Values estimated by a neural network for real and hypothetical materials:

| Crystal | Symmetry | Theory | Shear modulus [GPa] |
|---|---|---|---|
| Sb7AsS20 | Pnna | ML-r2SCAN+U | 10 |